Neural-network predictions for real and hypothetical materials (not calculations):

With ML-r2SCAN, we obtain for amorphous Al89Zr11 oxynitride with 50% N (remark: a learned potential made the glass) a static relative permittivity of 11.4.